These calculated values have been blurred a little, so none is exact.

Result for an oxygen–hafnium divacancy in hafnon (hafnium(IV) silicate), approximate PBE0 level, (0/−2) level relative to the valence band maximum: 2.30 eV.
Modelling migration of the As_Si–V_Si pair in 3C-carborundum (+1 charge state) (remark: In r2SCAN the search met a form with two or more host atoms on other elements' sites, 2.7 eV under the path's top; The program warned of excitonic_instability at the lowest form or on the highest hop, so an electronic state may not be the lowest; At the highest saddle the closed shell isn't the lowest electronic state; If the spin changes on the way, to 2 unpaired electrons, the barrier in r2SCAN could be as low as 5.59 eV; If the spin changes on the way, to 2 unpaired electrons, the barrier in HSE06 could be as low as 6.25 eV) with approximate r2SCAN meta-GGA, one finds that the max. E_TS over solute jumps is 5.81 eV.
Density functional theory with approximate r2SCAN meta-GGA puts the energy on the In site in the third InP atomic layer relative to the main interface site for Sn_Al or Sn_In at the In₀.₅Al₀.₅As/InP(001) interface (1.43 x 10^14 cm^-2) at about 0.1 eV.
Entry for a pair made of a nitrogen vacancy and zinc on the aluminum site in 2H-aluminium nitride (remark: at or just beyond a band edge in HSE06): approximate r2SCAN meta-GGA (−2/−3) level relative to the valence band maximum = about 5.9 eV.
